Estimates from a network trained on simulations for possibly hypothetical materials (not calculations):

ML-r2SCAN+rVV10 gives amorphous Ir57Ta25Zr12K6 oxide (remark: a learned potential made the glass) a formation energy per atom of -2.21 eV atom⁻¹.
ML-r2SCAN+rVV10 gives amorphous Al80Si20 oxynitride with 23% N (remark: a learned potential made the glass) a formation energy per atom of -2.68 eV atom⁻¹.
ML-r2SCAN+rVV10 gives glassy As38Sb10Te52 (remark: a learned potential made the glass) a formation energy per atom of 0.10 eV atom⁻¹.
ML-r2SCAN predicts that melt-quenched amorphous Ta81B19 (remark: a learned potential made the glass) has a formation energy per atom of -0.05 eV atom⁻¹.